Surrogate-model predictions

## Im-3 CoSb3(110) on F-43m InAs(110)
estimated r²SCAN+rVV10 results
work of separation (WoS): 1.23 J m⁻²

## cubic KH (100) with a cubic PbTe (100) overlayer
estimated r²SCAN+rVV10 results
work of separation (WoS): 0.35 J m⁻²